* amorphous Ge14P11Se55Sr20: ML-r2SCAN (remark: a learned potential made the glass) static dielectric constant 12.3
* amorphous Ge25Se41Te22S12: ML-r2SCAN (remark: a learned potential made the glass) static dielectric constant 10.6
* amorphous Zn66Si19In15 oxide: ML-r2SCAN (remark: a learned potential made the glass) static dielectric constant 11.3
* a-(SiO2)0.62(La2O3)0.266(ZrO2)0.114: ML-r2SCAN (remark: a learned potential made the glass) static dielectric constant 13.8
* a-W0.5Si0.5O0.95N1.03: ML-r2SCAN (remark: a learned potential made the glass) static dielectric constant 11.7
* a-Si0.64K0.19Te0.17O1.21N0.34: ML-r2SCAN (remark: a learned potential made the glass) static dielectric constant 7.28
* amorphous P93Ca7 oxide: ML-r2SCAN (remark: a learned potential made the glass) static dielectric constant 5.42
* amorphous Ge36Ta29Zn26Ca9 oxide: ML-r2SCAN (remark: a learned potential made the glass) static dielectric constant 12.5
* a-Ga31Se64S5 (at.%): ML-r2SCAN (remark: a learned potential made the glass) static dielectric constant 11.2
* a-W34Sb31Se35 (at.%): ML-r2SCAN (remark: a learned potential made the glass) static dielectric constant 20.3
* a-SiO2–B2O3 (96.4 mol% SiO2, 3.6 mol% B2O3): ML-r2SCAN (remark: a learned potential made the glass) static dielectric constant 3.70
* a-La2O3–Nb2O5 (94 mol% La2O3, 6 mol% Nb2O5): ML-r2SCAN (remark: a learned potential made the glass) static dielectric constant 26.8
* a-Nb2O5–BaO (85.2 mol% Nb2O5, 14.8 mol% BaO): ML-r2SCAN (remark: a learned potential made the glass) static dielectric constant 23.5
* a-(In2O3)0.423(Ta2O5)0.203(SnO2)0.374: ML-r2SCAN (remark: a learned potential made the glass) static dielectric constant 16.9
* amorphous Si47Mo34Ge19 oxide: ML-r2SCAN (remark: a learned potential made the glass) static dielectric constant 6.07
* a-Ga38Si17Se45 (at.%): ML-r2SCAN (remark: a learned potential made the glass) static dielectric constant 12.8
* amorphous Sn71Mg20In4Ga5 oxide: ML-r2SCAN (remark: a learned potential made the glass) static dielectric constant 14.0
* a-Ni35Sb51H14 (at.%, 2.418 g/cc): ML-r2SCAN (remark: a learned potential made the glass) static dielectric constant 21.6
* Y49Zn19Sb32 metallic glass (at.%): ML-r2SCAN (remark: a learned potential made the glass) static dielectric constant 18.6
* amorphous Zn86Mg14 oxide: ML-r2SCAN (remark: a learned potential made the glass) static dielectric constant 11.5
* a-GeO2–ZrO2 (87 mol% GeO2, 13 mol% ZrO2): ML-r2SCAN (remark: a learned potential made the glass) static dielectric constant 6.99
* amorphous Ta63Hf29Al8 oxide: ML-r2SCAN (remark: a learned potential made the glass) static dielectric constant 17.1
* a-Al0.61Ba0.39O0.77N0.36: ML-r2SCAN (remark: a learned potential made the glass) static dielectric constant 13.0
* amorphous Hf83La14Ti3 oxynitride with 65% N: ML-r2SCAN (remark: a learned potential made the glass) static dielectric constant 26.0
* a-(ZrO2)0.553(SiO2)0.383(La2O3)0.064: ML-r2SCAN (remark: a learned potential made the glass) static dielectric constant 15.0
* amorphous Hf60Ta27Al13 oxide: ML-r2SCAN (remark: a learned potential made the glass) static dielectric constant 17.7
* a-(TiO2)0.742(Y2O3)0.233(Nb2O5)0.025: ML-r2SCAN (remark: a learned potential made the glass) static dielectric constant 25.4
* a-H47N29B14C10 (1.651 g/cc): ML-r2SCAN (remark: a learned potential made the glass) static dielectric constant 4.29
* amorphous Sb29Ge28Se24Te19: ML-r2SCAN (remark: a learned potential made the glass) static dielectric constant 31.7
* a-Nb0.51Ca0.49O0.88N0.59: ML-r2SCAN (remark: a learned potential made the glass) static dielectric constant 19.3
* a-Te70In20As10: ML-r2SCAN (remark: a learned potential made the glass) static dielectric constant 28.5
* a-Sn5Ge22Te42Se31 (at.%): ML-r2SCAN (remark: a learned potential made the glass) static dielectric constant 18.6